Task: estimate the ML-HSE06 on a learned potential's paths result for V_O migration in Ta₂MnO₇ (P2₁/m, No. 11) (ion charge: -2, path: the easiest).
Answer: activation barrier for hopping 1.1 eV

Task: estimate the ML-r2SCAN+rVV10 with HSE06 band edges result for a chlorine dopant on a tellurium site in TeSe₂ (R3̄m, No. 166) (in the growth that favours it most) (remark: further charges may be stable).
Answer: midgap formation energy 0.6 eV

Task: estimate the ML-PBEsol+U result for LiVHP₃O₁₀ (Pca2₁, No. 29).
Answer: static dielectric constant κ 7

Q: What does ML-DFT-r2SCAN give for Tl₂TeO₄ (P4₂/nnm, No. 134)?
A: The r2SCAN high-frequency relative permittivity is 4.7.

Q: What does ML-DFT-r2SCAN give for ordered Ba₀.₂Sr₀.₂Ca₀.₆O (I4̄2m, No. 121) (at 300 K)?
A: The isotopically pure lattice thermal conductivity is 4 W m⁻¹ K⁻¹.

Task: estimate the ML-DFT-r2SCAN result for amorphous H91P5Al4 oxide (remark: a learned potential made the glass).
Answer: static dielectric constant 5.4

Task: estimate the ML-DFT-r2SCAN result for Mg₈RhIn₅ (I4̄, No. 82).
Answer: modulus of rigidity (G) 18 GPa

Q: What does ML-r2SCAN+rVV10 give for CaEuTaF₉ (C2/m, No. 12)?
A: The average electron effective mass is 5 m0.

Task: estimate the ML-DFT-r2SCAN result for HfZrAl₄Fe₇Ni₄ (P4/mmm, No. 123).
Answer: predicted bandgap energy 0.0 eV

Q: What does ML-DFT-HSE06 give for Sn₃P₂H₁₄C₇O₁₀ (C222₁, No. 20)?
A: The predicted bandgap energy is 4.9 eV.

Task: estimate the ML-DFT-r2SCAN result for TaAg₁₂Ga₃ (P4/mmm, No. 123).
Answer: predicted bandgap energy 0.0 eV

Task: estimate the ML-r2SCAN+U result for Pr₂CoPtO₆ (P2₁/c, No. 14).
Answer: effective hole mass 2.4 m0

Task: estimate the ML-r2SCAN with hybrid band edges result for amorphous Ho0.8Ta0.2O1.7 on InAlAs2 (remark: a learned potential made the glass; this method failed a lab check; 4f levels left out).
Answer: conduction-band edge of Ho₀.₈Ta₀.₂O₁.₇ above that of InAlAs₂ 1.7 eV

Q: What does ML-DFT-r2SCAN give for ruthenium diselenide (RuSe₂) (Pa3̄, No. 205) (at 300 K)?
A: The isotopically pure lattice thermal conductivity is 25 W m⁻¹ K⁻¹.

Task: estimate the ML-DFT-r2SCAN result for CaY2SnO6 (R3).
Answer: static dielectric constant κ 13

Q: What does ML-DFT-r2SCAN give for L21 Co₂TaGa(331)?
A: The work function φ is 4.6 eV.

Task: estimate the ML-PBEsol+U result for CuMg₃₀NiO₃₂ (C2/c, No. 15).
Answer: optical permittivity ε_opt 3.4

Task: estimate the ML-DFT-r2SCAN result for Ba₆AgN (R3̄, No. 148).
Answer: predicted bandgap energy 0.0 eV

Q: What does ML-DFT-r2SCAN give for MnGa₄Al(102) (I4/mcm, No. 140)?
A: The r²SCAN adsorption energy of H is -0.2 eV.

Task: estimate the ML-DFT-r2SCAN result for Sc₇Sb(110) (Fm3̄m, No. 225).
Answer: specific surface energy 1.2 J m⁻²

Task: estimate the ML-r2SCAN+rVV10 with HSE06 band edges result for the Ni₃P (110)/NiBr₂ (0001) interface (remark: this method failed a lab check).
Answer: electron injection barrier 1.1 eV

Q: What does ML-r2SCAN+rVV10 with HSE06 band edges give for monolayer WS2 on Ag(110) (remark: this method failed a lab check)?
A: The electron injection barrier is 0.4 eV.

Q: What does ML-DFT-r2SCAN give for Ca₆Ru₇Al(213̄4) (R3̄, No. 148)?
A: The work function φ is 2.8 eV.

Q: What does ML-r2SCAN+rVV10 give for CoAl (110) on Pd₂Si (101̄1) (Fe2P type) (remark: this method failed a lab check)?
A: The work of interfacial separation per unit area is 3.0 J m⁻².

Task: estimate the ML-r2SCAN+U and HSE06 result for Mn₂SnF₆ (P3̄1m, No. 162).
Answer: optical permittivity ε_opt 2.6

Q: What does ML-DFT-r2SCAN give for the (111) surface of LaCuSn2 (Cmcm)?
A: The work function φ is 3.9 eV.

Task: estimate the ML-r2SCAN+rVV10 result for Ni₇H₁₂O₆ (P2₁, No. 4).
Answer: predicted bandgap energy 0.1 eV

Task: estimate the ML-r2SCANh result for Ba4MgBeC3N8 (P-1).
Answer: static dielectric constant κ 14

Task: estimate the ML-r2SCAN+rVV10 result for P-6m2 TaN(11-20) on I41/amd Mg2NF(001) (remark: this method failed a lab check).
Answer: interface separation energy 2.3 J m⁻²

Q: What does an ML model of the study of a defect (r2SCAN, against HSE06's band edges, with one trapped carrier's self-interaction removed) give for a nickel dopant on a tantalum site in yttrium tantalate (YTaO₄) (P2/c, No. 13) (remark: further charges may be stable)?
A: The defect formation energy E_f (E_F at midgap, most favorable chemical potentials) is 1.4 eV.

Task: estimate the ML-DFT-r2SCAN result for Ru dissolved in Al at 700 K.
Answer: free energy of grain boundary segregation -0.5 eV

Q: What does ML-DFT-r2SCAN give for Sc₅Mg₃(111) (P4/mmm, No. 123)?
A: The work function φ is 3.5 eV.